# Properties predicted by machine learning for real and hypothetical materials

Bi3SbP4 [Pm-3m, cubic] by ML-r2SCAN+rVV10 -> plasma energy ħω_p 3.68 eV
C11H11NTe5Ta [P2_1, monoclinic] by ML-r2SCAN+rVV10 -> electron effective mass m* 3.8 mₑ
film of Hf2Si on ZnTe(110) by ML-r²SCAN -> specific interfacial energy 0.98 J m-2
Hf2Th4PdBr12(010) slab [P-1, triclinic] by ML-r2SCAN+rVV10 -> surface energy per unit area 0.21 J m-2
La2NiAuC [P-3m1, trigonal] by ML-r2SCAN, quasi-harmonic to first order -> αV/3 at room temperature (r2SCAN) 10.4 10⁻⁶/K
Cs6BeTe2 [P-3c1] by ML-rev-vdW-DF2 -> formation energy from the elements -0.57 eV per atom
Li6Ti2MnZnSn2O24 [R3m, rhombohedral] by ML-HSE -> predicted Eg 3.01 eV
Li2TiGa2Si3O12 [P-1, triclinic] by ML-GGA-PBEsol -> ion-clamped dielectric constant 3.67
Tl2Al2Bi2O7(01-12) slab [P-3m1, trigonal] by ML-r²SCAN -> valence band maximum below the vacuum level 5.62 eV
CaAu6Bi2 [P-3m1, trigonal] by ML-r²SCAN -> formation energy from the elements -0.22 eV per atom
Cs2Zn3Sn2 [R-3m, rhombohedral] by ML-r2SCAN+rVV10 -> G-modulus 11.0 GPa
CsNb3O8 [P2_1/c, monoclinic] by ML-r²SCAN -> K0 51.7 GPa
orthorhombic CaSO4(010) on orthorhombic BiVO4(010) by ML-r2SCAN+rVV10 with HSE06 band edges -> valence band discontinuity ΔEv (positive if higher in CaSO4) -0.45 eV
Na3SnSb3Te6Se [R3] by ML-r²SCAN -> K0 22.7 GPa
Ni2RuSe4 [P-1, triclinic] by ML-r²SCAN -> formation energy from the elements -0.35 eV per atom
P6/mmm YbSi2(10-11) on P21/c As2Se3(010) by ML-r2SCAN+rVV10 with HSE06 band edges (remark: this method failed a lab check) -> Ec − EF at the interface 0.85 eV
a-Ta2O5-GeO2-TiO2-ZrO2 (molar ratio 23.5:43.2:25.9:7.4) by ML-r2SCAN+rVV10 (remark: a learned potential made the glass) -> elastic modulus 80 GPa
Ti2RhZn [P4/mmm, tetragonal] by ML-r²SCAN -> formation energy from the elements -0.50 eV per atom
ZnGaTe2(100) slab [I4_1md, tetragonal] by ML-r²SCAN -> surface energy per unit area 0.26 J m-2
a-Hf0.7Sr0.3O1.85/Ga2AsP insulator-semiconductor interface by ML-r2SCAN with hybrid band edges (remark: a learned potential made the glass; this method failed a lab check) -> conduction band offset (barrier for electrons) 1.72 eV
AgTaO3–Ba0.5Ca0.5TiO3 heterointerface, pseudomorphic on Ba0.5Pb0.5TiO3(001) by an ML model of a dielectric-dependent hybrid with spin–orbit coupling (remark: this method failed a lab check) -> valence band discontinuity ΔEv (positive if higher in AgTaO3) 0.30 eV
a-Nb2O5-La2O3-TiO2 (molar ratio 42.1:33.3:24.6) by ML-r²SCAN (remark: a learned potential made the glass) -> static relative permittivity εr 23.4
TaAlZr [Fdd2], (111) surface by ML-r²SCAN -> surface energy per unit area 2.23 J m-2
amorphous Al69Ta31 oxynitride with 41% N by ML-r²SCAN (remark: a learned potential made the glass) -> static relative permittivity εr 13.7